Estimates, from a fitted model

ML-estimated forbidden gap of BaAg2SiO4 is 2.71 eV at RT.
ML-estimated forbidden gap of Fe3O4V is 2.18 eV at RT.
ML-estimated forbidden gap of Pb0.05Sn0.95O is 1.08 eV at RT.
ML-estimated forbidden gap of Mg0.2Mn0.8SiN2 is 4.10 eV at RT.
ML-estimated forbidden gap of Ba0.75Ca0.25ZrN2 is 1.54 eV at RT.
ML-estimated forbidden gap of TeSe0.75O4.25 is 3.46 eV at RT.
ML-estimated forbidden gap of Ba0.98Sr0.02O is 4.47 eV at RT.
ML-estimated forbidden gap of TiS0.6Se1.4 is 0.08 eV at RT.
ML-estimated forbidden gap of CsYbNiTe3 is 1.01 eV at RT.
ML-estimated forbidden gap of Cs4SmDy3Zn3O11 is 4.34 eV at RT.
ML-estimated forbidden gap of GdAgZn0.75Mg0.25P2 is 0.81 eV at RT.
ML-estimated forbidden gap of Cs2P2PdS6 is 1.65 eV at RT.
ML-estimated forbidden gap of Cr0.05In0.95AlSe3 is 2.20 eV at RT.
ML-estimated forbidden gap of PCuS2.6Se0.4 is 2.13 eV at RT.
ML-estimated forbidden gap of Bi0.3CrGa0.7Se3 is 1.20 eV at RT.
ML-estimated forbidden gap of C4H19Rb19Cu7N4Se19 (Cmcm) is 2.60 eV at RT.